{"compound": "amorphous Te59Sn41 oxide", "method": "ML-r2SCAN+rVV10", "remark": "a learned potential made the glass", "formation energy [eV/atom]": -1.38}
{"compound": "KMn3Ag3O8", "space_group": "R32", "method": "ML-r2SCAN+U", "shear modulus [GPa]": 37.2}
{"compound": "Li8Al3Fe12B6", "space_group": "Cm", "system": "Al and Fe on each other's sites, charge: 0", "method": "ML-r2SCAN", "energy to exchange two nearby atoms [eV]": 0.02}
{"compound": "LiAg3", "space_group": "Pm-3m", "system": "(111) surface", "method": "ML-r2SCAN", "surface energy [J/m²]": 0.84}